Output of a DFT surrogate for possibly hypothetical materials (not first-principles results):

With ML-HSE06 hybrid DFT, we obtain for CaMg2Zr2O7 (Imm2) an estimated band gap of 5.13 eV.
Calculations on Ca2TiSnZr2O10 (P-1) with ML-HSE06 hybrid DFT yield an estimated band gap of 4.86 eV.
Calculations on GdAgS2 (P3m1) with ML-HSE06 hybrid DFT yield an estimated band gap of 2.97 eV.
Calculations on Sr4BiSeO (I4mm) with ML-HSE06 hybrid DFT yield an estimated band gap of 0.00 eV.
Calculations on Lu2ScGaBr6Cl6 (P1) with ML-HSE06 hybrid DFT yield an estimated band gap of 4.51 eV.
With ML-DD-r2SCANH, we obtain for Ca4MgS5 (I4/m) an estimated band gap of 4.39 eV.
Calculations on MgSiF6·6H2O (P21/c) with ML-HSE06 hybrid DFT yield an estimated band gap of 8.06 eV.
With ML-HSE06 hybrid DFT, we obtain for Mg5GaCo2Sb5O21 (P-1) an estimated band gap of 2.89 eV.
Calculations on LiBaNpF8 (P1) with ML-HSE06 hybrid DFT yield an estimated band gap of 3.30 eV.
Calculations on FeNiCuZn (I-4m2) with ML-HSE06 hybrid DFT yield an estimated band gap of 0.00 eV.
With ML-HSE06 hybrid DFT, we obtain for LaHfF7 (P21) an estimated band gap of 9.28 eV.
With ML-HSE06 hybrid DFT, we obtain for Tl4Ru4O13 (F-43m) an estimated band gap of 0.04 eV.
Calculations on Na2CoFeTe6 (C2/m) with ML-HSE06 hybrid DFT yield an estimated band gap of 0.00 eV.
Calculations on RbTl2NpCl6 (R3) with ML-HSE06 hybrid DFT yield an estimated band gap of 3.69 eV.
Calculations on SiTeS4 (C2/m) with ML-HSE06 hybrid DFT yield an estimated band gap of 1.12 eV.
With ML-HSE06 hybrid DFT, we obtain for Ba5Ti2N6 (P-1) an estimated band gap of 2.39 eV.
With ML-HSE06 hybrid DFT, we obtain for Y4CTeSe2 (P2/m) an estimated band gap of 0.00 eV.
With ML-HSE06 hybrid DFT, we obtain for ZnAlSbTe (Pmc21) an estimated band gap of 1.97 eV.
Calculations on Cs(NH3)2I (C2/c) with ML-HSE06 hybrid DFT yield an estimated band gap of 4.84 eV.
With ML-DD-r2SCANH with spin-orbit coupling, we obtain for Ba2Zn3Se5 (Cmc21) an estimated band gap of 2.74 eV.
Calculations on SrLa2Bi3 (P-3m1) with ML-HSE06 hybrid DFT yield an estimated band gap of 0.00 eV.
With ML-G0W0 with spin-orbit coupling, we obtain for Na2Mg3Ga6Sn3As14 (P-1) an estimated band gap of 0.95 eV.
With ML-HSE06 hybrid DFT, we obtain for PAlS (P213) an estimated band gap of 2.13 eV.
Calculations on Sc4AlGeO8 (I4/mmm) with ML-HSE06 hybrid DFT yield an estimated band gap of 0.00 eV.
With ML-HSE06 hybrid DFT, we obtain for ZrTiWS7 (P-1) an estimated band gap of 0.59 eV.
Calculations on Mg7Ag2Se8 (R3) with ML-HSE06 hybrid DFT yield an estimated band gap of 2.66 eV.
With ML-HSE06 hybrid DFT, we obtain for ordered Ba2.5Sr1.5CaAgAu (I4/mcm) an estimated band gap of 0.00 eV.
Calculations on potassium lanthanum tungstate (C2/c) with ML-DD-r2SCANH with spin-orbit coupling yield an estimated band gap of 6.29 eV.
Calculations on LaV(PO4)2 (C2) with ML-HSE06+D3 yield an estimated band gap of 3.39 eV.
Calculations on TlSnGa2S4 (I422) with ML-HSE06 hybrid DFT yield an estimated band gap of 0.86 eV.
With ML-HSE06+D3, we obtain for BiSi3Te6 (P-31m) an estimated band gap of 1.20 eV.
Calculations on Na2TlAs (Amm2) with ML-HSE06 hybrid DFT yield an estimated band gap of 0.10 eV.